Calculated results with some random noise added

{"compound": "α-Al2O3", "system": "single Ca atom replacing Al immediately neighbouring Ca occupying one Al site", "method": "approximate HSE06", "equilibrium binding energy at mid-gap [eV]": -0.76}
{"compound": "hafnon, HfSiO4", "system": "complex of lanthanum on the hafnium site and silicon replacing a hafnium atom", "method": "approximate HSE06", "remark": "the host may rearrange around Si_Hf(+2)", "pair binding energy (La_Hf(0) + Si_Hf(+2) → La_Hf–Si_Hf(+2)) [eV]": 1.42}
{"compound": "low quartz (SiO2)", "system": "F on O's site next to a vacancy of Si", "method": "approximate HSE06", "energy of the -1/-2 transition above the valence band top [eV]": 5.08}
{"compound": "monoclinic ZrO2", "space_group": "P21/c", "system": "1NN complex of Hf occupying one Zr site with Ta occupying one Zr site", "method": "approximate HSE06", "thermodynamic charge transition level (+1/0) from the valence band [eV]": 4.97}